| compound | space group | case | functional | remark | result |
|---|---|---|---|---|---|
| tetragonal SnAsSbO6 (110) surface | P42nm, #102 | from the bulk band edges | ML-r2SCAN+U | - | VBM depth below vacuum 6.63 eV |
| amorphous 60Nb2O5·40TiO2 | - | - | ML-r2SCAN+rVV10 | a learned potential made the glass | ΔEf -2.94 eV/atom |
| triclinic C14H18Ag2Au4N2 | P-1, #2 | - | ML-r2SCAN+rVV10 | - | G-modulus 7.3 GPa |
| orthorhombic Pt5Cu6Ag | Cmmm, #65 | - | ML-r2SCAN meta-GGA | - | plasma frequency 5.96 eV |
| monoclinic Ta9Ti2Nb18Pt | P21/m, #11 | neutral Ti-site vacancy (VTi), Ti-rich | ML-r2SCAN meta-GGA | - | formation enthalpy 2.54 eV |
| Fm-3m Rh(100) on R-3m KLaO2(10-14), fit 2 | - | - | ML-r2SCAN+rVV10 | this method failed a lab check | work per unit area to separate the interface into two free surfaces 1.26 J m-2 |
| tetragonal BaSiAg4S5 | I41/a, #88 | Ag-site vacancy (VAg) | ML-DD-RSH-CAM | further charges may be stable | (0/-) defect level above the top of the valence band 0.06 eV |
| hexagonal Zr | P63/mmc, #194 | Ni in dilute solid solution | ML-r2SCAN meta-GGA | - | solution energy referenced to the solute's elemental chemical potential 0.60 eV |
| BeCl2 | R3m | - | ML-r2SCAN+rVV10 | - | electron effective mass 0.61 mₑ |
| rhombohedral BiAs3 | R-3m, #166 | - | ML-GGA-PBEsol | - | bulk resistivity at room temperature 49 uOhm cm |
| Na2Ag9Pd3 | P21/m | - | ML-r2SCAN meta-GGA | - | G-modulus 28.5 GPa |
| cubic MgCl2 | P213, #198 | - | ML-PBE0 | - | E_f -2.01 eV/atom |
| monoclinic Ba3TeSe2 (221) surface | Cc, #9 | - | ML-r2SCAN+rVV10 | - | VBM depth below vacuum 4.42 eV |
| VN3S2Br2 | P-1 | - | ML-r2SCAN and r2SCAN+rVV10 | - | static εr 7.4 |
| amorphous 75SiO2·8.7P2O5·16.3TeO2 | - | - | ML-r2SCAN+rVV10 | a learned potential made the glass | ΔEf -2.55 eV/atom |
| La2Ni3 deposited on 4H-SiC(0001) | - | - | ML-r2SCAN meta-GGA | - | specific interface energy γi 0.98 J m-2 |
| tetragonal SrYMn2O5 | P4/m, #83 | - | ML-HSE06 hybrid DFT | - | estimated E_gap 0.87 eV |
| In0.125Al0.625Ga0.25N/Al0.9375Ga0.0625N on GaN(0001) | - | - | ML-HSE06 + SOC | this method failed a lab check | valence band offset of In0.125Al0.625Ga0.25N with respect to Al0.9375Ga0.0625N 0.20 eV |
| amorphous Sb33Ge23Se24Ta20 | - | - | ML-r2SCAN meta-GGA | a learned potential made the glass | total dielectric constant (electronic + ionic) 26.6 |
| Ti3Ba on amorphous Al2O3 with 4.5 O/nm² between them | - | - | ML-r2SCAN meta-GGA | a learned potential made the glass; this method failed a lab check | effective workfunction Φ_eff 3.05 eV |
| hexagonal Pd5Ga3 | P63/mcm, #193 | - | ML-r2SCAN meta-GGA | - | plasma frequency 4.19 eV |
| cubic Cd8Bi7As | F-43m, #216 | - | ML-r2SCAN+rVV10 | - | bulk modulus K 41.6 GPa |
| CaPt4 | C2/m | - | ML-r2SCAN meta-GGA | - | bulk resistivity at room temperature 30.9 uOhm cm |
| AlB2-type YSi2(10-11) on top of orthorhombic As2O5(100) | - | - | ML-r2SCAN+rVV10 with HSE06 band edges | this method failed a lab check | n-type Schottky barrier height -0.03 eV |